Estimates, from a fitted model

# ML-estimated coefficient of linear thermal expansion [10⁻⁶ K⁻¹]; ML-estimated energy of formation [eV/atom]
monoclinic FeSV (P2₁/c) = 12 -0.70
O₅TeTi = 6.2 -2.01
InKSe₄Zr = 17 -1.25
Mg4Sn2As2O13 = 6.8 -2.30
AsNa₃Se₄ = 33 -0.81
Mn2Si2O7 = 7.8 -2.62
C₃Gd₂N₆ = 11 -0.83
Lu₂Se₃ = 9 -2.02